{"compound": "monolayer phosphorene on Cu(110)", "method": "ML-r2SCAN+rVV10 with HSE06 band edges", "remark": "this method failed a lab check", "electron barrier [eV]": 0.44}
{"compound": "1L titanium trisulfide contacted by molybdenum disilicide (110)", "method": "ML-r2SCAN+rVV10 with HSE06 band edges", "remark": "this method failed a lab check", "electron barrier [eV]": 0.16}